At the ML-r2SCAN with HSE06 band edges level, a vacant C site in Ti<sub>7</sub>H<sub>16</sub>C<sub>21</sub>S<sub>8</sub>N<sub>8</sub>O<sub>8</sub> [P-1] (remark: further charges may be stable) shows an ε(1+/0) − E<sub>v</sub> of 0.51 eV.

According to ML-HSE, a Mg substitutional on Cu in CuInZrSe<sub>3</sub> [Cmcm] (remark: further charges may be stable) has an ε(1+/0) − E<sub>v</sub> of 0.78 eV.

At the ML-HSE level, a La substitutional on Sr in Sr<sub>2</sub>MgBiSb [Cmc2<sub>1</sub>] (remark: further charges may be stable) shows an ε(1+/0) − E<sub>v</sub> of 1.19 eV.

According to ML-HSE, Sc on Sb's site in Sr2GaSbO6 [I4/m] (remark: further charges may be stable) has an ε(1+/0) − E<sub>v</sub> of 0.54 eV.

At the ML-HSE level, a H substitutional on O in alpha-bismuth tetratitanate (remark: further charges may be stable) shows an ε(1+/0) − E<sub>v</sub> of 3.48 eV.

According to ML-r2SCAN+rVV10 with HSE06 band edges, a F substitutional on Se in RbBSe<sub>3</sub> [P2<sub>1</sub>/c] (remark: further charges may be stable) has an ε(1+/0) − E<sub>v</sub> of 0.82 eV.

At the ML-r2SCAN with HSE06 band edges level, a N substitutional on P in iron tetraphosphide (FeP<sub>4</sub>) [P2<sub>1</sub>/c] (remark: further charges may be stable) shows an ε(1+/0) − E<sub>v</sub> of 0.55 eV.

According to ML-HSE, Bi on Ba's site in BaBi6V4O20 [P-1] (remark: further charges may be stable) has an ε(1+/0) − E<sub>v</sub> of 2.89 eV.